Machine-learning estimates, not calculations

| formula | method | remark | interfacial work of separation [J m-2] |
|---|---|---|---|
| Cmcm CaAg(010) on Cmcm ScGe(010) | ML-r2SCAN+rVV10 | - | 1.28 |
| MgB₉N(0001) with a rhombohedral LaAlO₃(0001) overlayer | ML-r2SCAN+rVV10 | - | 1.76 |
| ZrIr₃(111) with a BaMoO₃(100) overlayer | ML-r2SCAN+rVV10 | - | 2.57 |
| TiO₂(110) [P4₂/mnm] with a ScRh₃(111) overlayer | ML-r2SCAN+rVV10 | this method failed a lab check: work of separation | 1.58 |
| Ca₄Sb₂O(001) with a Mo₃Al₂C(100) overlayer | ML-r2SCAN+rVV10 | this method failed a lab check: work of separation | 1.78 |
| La₂O₂Se(0001) with an In(101) overlayer | ML-r2SCAN+rVV10 | this method failed a lab check: work of separation | 0.61 |
| BeTe(100) with a Ta₄AlC₃(0001) overlayer | ML-r2SCAN+rVV10 | this method failed a lab check: work of separation | 2.12 |
| P-4m2 InGaAs2(112) [zincblende (110)] on Pnnm RuAs2(010) | ML-r2SCAN+rVV10 | - | 0.91 |
| Pm-3m CoGa(110) on P42/mnm SnO2(100) | ML-r2SCAN+rVV10 | this method failed a lab check: work of separation | 1.32 |
| Fe₄N(100) with a Cr₅B₃(001) overlayer | ML-r2SCAN+rVV10 | - | 6.76 |
| Ag₃Sn(001) with a CaTi₂O₄(001) overlayer | ML-r2SCAN+rVV10 | - | 1.61 |
| CaMg₂Bi₂(0001) with a PdTe(101̄1) overlayer | ML-r2SCAN+rVV10 | this method failed a lab check: work of separation | 1.04 |
| TiN(100) with a Zr₂Si(001) overlayer | ML-r2SCAN+rVV10 | - | 3.25 |
| ScAl₃C₃(0001) with a Lu(0001) overlayer | ML-r2SCAN+rVV10 | this method failed a lab check: work of separation | 2.79 |
| Ni₂In₃(011̄1) with a Co₂MnGa(100) overlayer | ML-r2SCAN+rVV10 | - | 3.02 |
| PrNbO₄(221̄) with a NiGe(011) overlayer | ML-r2SCAN+rVV10 | this method failed a lab check: work of separation | 0.95 |